Machine-learning estimates, not calculations

## quartz (SiO2) in P3221, C_i-Li_i complex
ML-estimated HSE06 results
remark: shallow levels aren't counted
+3/+2 charge-state transition energy above the VBM: 1.07 eV

## 2H-WS2, Zn_W-C_i complex
estimated HSE06 results
charge-conserving binding energy for Zn_W(-1) + C_i(+1) → Zn_W–C_i(0): 2.8 eV

## wurtzite AlN, Nb on Al's site next to Sn on Al's site
ML-HSE06 results
binding energy (positive if they attract) (Nb_Al(-1) + Sn_Al(-1) → Nb_Al–Sn_Al(-2)): 0.8 eV

## wurtzite GaN, single Ni atom replacing Ga in the first coordination shell of the C interstitial
estimated HSE06 results
binding energy (positive if they attract) (Ni_Ga(-1) + C_i(+2) → Ni_Ga–C_i(+1)): 2.07 eV

## baddeleyite-type HfO2, N on O's site next to a vacancy of O
ML-predicted HSE06 results
complex binding energy with E_F at the conduction band's bottom: -0.22 eV

## β-Si3N4, nearest-neighbour configuration of an extra O atom between lattice sites and the N vacancy
ML-estimated HSE06 results
remark: shallow levels aren't counted
distance of the +1/-1 level below the conduction band: 3.9 eV

## zinc-blende GaP, Ga-site Ca with an adjacent Ga vacancy [-4]
ML-r2SCAN results
migration enthalpy: 2.25 eV

## 3C-SiC, As_C substitutional defect with one Cu atom in an interstitial position as its nearest neighbour
ML-estimated HSE06 results
remark: shallow levels aren't counted
thermodynamic +2/0 level above the valence band: 1.68 eV